# Predictions of a model fitted to DFT for real and hypothetical materials (not first-principles results)

Calculations on LaSc2Cu9 [P63/mmc] with ML-r²SCAN yield an elastic constant (C13) of 80 GPa.
Calculations on AsCrS3 [Pnma, #62] with ML-r²SCAN yield an elastic constant (C13) of 18 GPa.